A fitted model's guesses (not simulated directly):

| compound | symmetry | case | theory | result |
|---|---|---|---|---|
| Ni12Lu2P7(12-30) surface | #174 | - | ML-r2SCAN | meta-GGA (r2SCAN) adsorption energy for *H -0.80 eV |
| Bi4HgMg3Se6O7(111) surface | #14 | - | an ML model of the study of adsorption in HSE06+D4 (starting from r²SCAN+rVV10's structures) | CO adsorption energy (HSE06+D4) -0.63 eV |
| NiCoP(110) surface | #216 | - | ML-r2SCAN | adsorption energy of NH3 calculated with the r²SCAN functional -1.04 eV |
| C5H9O4PS | Pna21 | (100) surface | ML-RPBE | RPBE E_ad(CO) -0.08 eV |
| GaSb3O6(010) surface | #36 | - | an ML model of the study of adsorption in HSE06 (starting from r²SCAN+U's structures) | adsorption energy E_ads of CO calculated with the HSE06 hybrid functional -0.16 eV |
| MgPtNd(210) surface | #62 | - | ML-r2SCAN | meta-GGA (r2SCAN) adsorption energy for *O -2.23 eV |
| IrNi4Y2Ge3(103) surface | #115 | - | ML-BEEF-vdW, on RPBE's structures | adsorption energy ΔE_O calculated with the BEEF-vdW functional -1.01 eV |
| Sc5Rh4Si10 | P4/mbm | (110) surface | ML-BEEF-vdW, on RPBE's structures | adsorption energy ΔE_ads of OH calculated with the BEEF-vdW functional -1.72 eV |